Machine-learning estimates, not calculations

CuZn (110) on Ga2O3 (0001) (corundum type)
functional: ML-estimated r²SCAN+rVV10
remark: this method failed a lab check: a work of adhesion's change between two substrates
work of separation: 1.42 J/m^2

fcc Ag (111) on hexagonal SrAg5 (11-21)
functional: ML-estimated r²SCAN+rVV10
work of separation: 1.91 J/m^2

trigonal SiTe2 (01-11) on CrB-type TaB (111)
functional: ML-estimated r²SCAN+rVV10
work of separation: 2.33 J/m^2

tetragonal PtS (101) on orthorhombic InOF (011)
functional: ML-estimated r²SCAN+rVV10
work of separation: 0.98 J/m^2

Pb (001) on rhenium diboride-type ReB2 (11−20)
functional: ML-estimated r²SCAN+rVV10
remark: this method has passed no lab check, and failed one on pairs that react
work of separation: 1.98 J/m^2

P-3m1 CaMg2Bi2(0001) on P63/mmc MnTe(10-12)
functional: ML-estimated r²SCAN+rVV10
work of separation: 0.66 J/m^2

C2/m NbTe2(20-1) on P63/mmc WS2(0001)
functional: ML-estimated r²SCAN+rVV10
remark: this method failed a lab check: work of separation
work of separation: 0.27 J/m^2

Fm-3m Na2Te(111) on P42/ncm AuI(001)
functional: ML-estimated r²SCAN+rVV10
work of separation: 0.25 J/m^2

monoclinic Pt3Si (110) on hexagonal Na3Sb (10-10)
functional: ML-estimated r²SCAN+rVV10
remark: this method failed a lab check: work of separation
work of separation: 1.36 J/m^2

rhombohedral Ti8C5 (01-12) on tetragonal Mo3B2 (100)
functional: ML-estimated r²SCAN+rVV10
work of separation: 5.02 J/m^2

P-3m1 Ag2F(10-10) on Pmmm KAuO2(010)
functional: ML-estimated r²SCAN+rVV10
remark: this method failed a lab check: work of separation
work of separation: 0.63 J/m^2

tetragonal Ta5Si3 (110) on C15 ScNi2 (111)
functional: ML-estimated r²SCAN+rVV10
work of separation: 4.53 J/m^2

cubic YZn (100) on tetragonal BaS3 (001)
functional: ML-estimated r²SCAN+rVV10
remark: this method failed a lab check: work of separation
work of separation: 3.88 J/m^2

trigonal Zr5Te6 (11-20) on cubic Rb2PbCl6 (110)
functional: ML-estimated r²SCAN+rVV10
remark: this method failed a lab check: work of separation
work of separation: 1.72 J/m^2

MAX-phase Ti2AlN (10-10) on tetragonal YPO4 (100)
functional: ML-estimated r²SCAN+rVV10
remark: this method failed a lab check: work of separation
work of separation: 0.63 J/m^2

Cu3Au (111) on C40-type TaSi2 (10−11)
functional: ML-estimated r²SCAN+rVV10
remark: this method has passed no lab check, and failed one on pairs that react
work of separation: 2.95 J/m^2

tetragonal Sn (110) on hexagonal WC (10-11)
functional: ML-estimated r²SCAN+rVV10
work of separation: 2.72 J/m^2

fcc Pd (111) on α-V2C (010)
functional: ML-estimated r²SCAN+rVV10
work of separation: 4.68 J/m^2

hexagonal Ti (10-10) on marcasite-type OsSb2 (010)
functional: ML-estimated r²SCAN+rVV10
remark: this method failed a lab check: work of separation
work of separation: 3.34 J/m^2

rhombohedral Ni3Se2 (10-11) on cubic Ir3Ge7 (100)
functional: ML-estimated r²SCAN+rVV10
work of separation: 1.57 J/m^2

cubic SrPd2 (111) on hexagonal Cr2AlC (0001)
functional: ML-estimated r²SCAN+rVV10
work of separation: 2.8 J/m^2

orthorhombic SrSn (010) on hexagonal NbN (10-10)
functional: ML-estimated r²SCAN+rVV10
work of separation: 1.33 J/m^2

orthorhombic ScGe (111) on orthorhombic HfSi (210)
functional: ML-estimated r²SCAN+rVV10
work of separation: 2.36 J/m^2

L12 NbIr3 (110) on orthorhombic BaZnF4 (110)
functional: ML-estimated r²SCAN+rVV10
remark: this method failed a lab check: work of separation
work of separation: 1.84 J/m^2

tetragonal AgLaOS (001) on cubic InAs (100)
functional: ML-estimated r²SCAN+rVV10
work of separation: 1.6 J/m^2

chalcopyrite CuAlTe2 (001) on tetragonal PrOI (001)
functional: ML-estimated r²SCAN+rVV10
work of separation: 0.23 J/m^2

tetragonal Cu2ZnSiTe4 (110) on tetragonal CdSnP2 (110)
functional: ML-estimated r²SCAN+rVV10
work of separation: 0.88 J/m^2

orthorhombic SrSn (001) on hexagonal BN (0001)
functional: ML-estimated r²SCAN+rVV10
remark: this method failed a lab check: work of separation
work of separation: 0.28 J/m^2

tetragonal TaP (001) on rhombohedral LaAlO3 (01-12)
functional: ML-estimated r²SCAN+rVV10
remark: this method failed a lab check: work of separation
work of separation: 1.96 J/m^2

Ba (110) on TiAl-terminated antiperovskite-type Ti3AlN (001)
functional: ML-estimated r²SCAN+rVV10
remark: this method has passed no lab check, and failed one on pairs that react
work of separation: 1.43 J/m^2

tetragonal Nb3B2 (110) on cubic Sc3InN (110)
functional: ML-estimated r²SCAN+rVV10
work of separation: 3.07 J/m^2

Cmmm Nb5B6(010) on Fm-3m TbAs(100)
functional: ML-estimated r²SCAN+rVV10
work of separation: 2.55 J/m^2